Machine-learning estimates for real and hypothetical materials (not first-principles results):

ML-r2SCAN with HSE06's shift run on amorphous Ge–Sb–Te (15 at.% Ge, 27 at.% Sb and 58 at.% Te) (remark: a learned potential made the glass; this method failed a lab check) finished: predicted optical band gap (Tauc) = 0.60 eV